1. amorphous Ta63Al37 oxide: ML-r2SCAN with HSE06's shift (remark: a learned potential made the glass; this method failed a lab check) predicted Tauc gap 4.8 eV
2. glassy Te0.68In0.19Ag0.13: ML-r2SCAN with HSE06's shift (remark: a learned potential made the glass; this method failed a lab check) predicted Tauc gap 0.6 eV
3. amorphous Sb4Se77Te19: ML-r2SCAN with HSE06's shift (remark: a learned potential made the glass; this method failed a lab check) predicted Tauc gap 1.0 eV
4. glassy hafnium yttrium silicon aluminum oxynitride (Y/(Hf+Y+Si+Al) = 0.21, Si/(Hf+Y+Si+Al) = 0.21, Al/(Hf+Y+Si+Al) = 0.21, N/(N+O) = 0.5): ML-r2SCAN with HSE06's shift (remark: a learned potential made the glass; this method failed a lab check) predicted Tauc gap 3.8 eV